Estimates from a network trained on simulations for possibly hypothetical materials (not simulated directly)

[ML-DFT-r2SCAN] MgZnSnIrSbO₈ [P2₁]: formation energy = -1.68 eV/atom
[ML-r²SCAN+rVV10] amorphous P93Ni7 oxide (remark: a learned potential made the glass): formation energy = -2.23 eV/atom
[ML-r²SCAN+rVV10 with HSE06 band edges] Ag₂WS₄ [I4̄2m], W on the S site (WS) (remark: further charges may be stable): transition level above valence band (+1/0) = 1.00 eV
[ML-DFT-r2SCAN] amorphous silicon aluminum yttrium oxynitride (Al/(Si+Al+Y) = 0.3, Y/(Si+Al+Y) = 0.05, N/(N+O) = 0.07) (remark: a learned potential made the glass): formation energy = -2.85 eV/atom
[ML-HSE06 + spin-orbit coupling] Al0.125Ga0.875As/Al0.4375Ga0.5625As on In0.5Ga0.5P(001) (remark: this method failed a lab check): electron barrier from the first layer into the second = 0.29 eV
[ML-DFT-r2SCAN] Li2GeIrO6 [P312] (remark: without LO-TO splitting): highest zone-center phonon = 754 cm-1
[ML-DFT-r2SCAN] SiO2 [P42/mnm], neutral O vacancy, O-rich: formation energy = 7.05 eV
[ML-DFT-r2SCAN] CuScGaTiO₆ [P1̄]: static dielectric constant = 21.4